Machine-learning estimates (not first-principles results):

With ML-r²SCAN, we obtain for the (2-1-12) facet of La₂Zr₆P₉ (P-31m) a surface energy of 0.8 J/m².
Calculations on the (1 0 1) facet of LaSbO₄ (Pbcn) with ML-r2SCAN+rVV10 yield a surface energy of 1.1 J/m².
With ML-r²SCAN, we obtain for the (0 0 1) facet of Lu₂O₂(CO₃) (Cmcm) a surface energy of 0.9 J/m².
With ML-r²SCAN, we obtain for the (1 0 0) facet of CuZnS₂ (I-42d) a surface energy of 0.6 J/m².
With ML-r²SCAN, we obtain for the (0 0 1) facet of NdCd₆ (P4/mmm) a surface energy of 0.8 J/m².
With ML-r2SCAN+rVV10, we obtain for the (110) surface of CuNiSnPbSe6 (P4122) a surface energy of 0.5 J/m².
With ML-r²SCAN, we obtain for the (1 1 0) facet of AgBI₄ (P-42c) a surface energy of 0.1 J/m².
Calculations on the (101) surface of BaGeN2 (I-42d) with ML-r2SCAN+rVV10 yield a surface energy of 1.2 J/m².